Machine-learning estimates, not calculations

ML-predicted HSE predicts that Se migration by the interstitial mechanism in AlAs (space group F-43m) (zinc-blende, charge +1) has a migration barrier of 1.32 eV.

ML-estimated r²SCAN gives magnesium-vacancy-assisted migration of magnesium-site barium in MgO (2- charge state) a migration barrier of 2.79 eV.

estimated r²SCAN gives Ru migration by the vacancy mechanism in Si (space group Fd-3m) (diamond-cubic, on Si's site, paired with a vacancy of Si, charge -1) a migration barrier of 1.42 eV.

ML-r²SCAN predicts that beryllium-vacancy-assisted migration of beryllium-site copper in BeO (space group No. 186) (wurtzite, 3- charge state) has a migration barrier of 1.81 eV.

surrogate r²SCAN gives Co migration by the interstitial mechanism in LiTaO3 (space group R3c) (rhombohedral, charge 0) a migration barrier of 0.73 eV.

ML-estimated r²SCAN gives diffusion of interstitial cobalt in Sc₂O₃ (space group No. 206) (bixbyite, 2+ charge state) a migration barrier of 1.53 eV.

ML-estimated r²SCAN gives diffusion of interstitial nickel in ZrO₂ (space group No. 137) (tetragonal, neutral charge state) a migration barrier of 1.31 eV.

estimated HSE gives diffusion of interstitial phosphorus in SiC (space group No. 216) (3C, 2+ charge state) a migration barrier of 2.21 eV.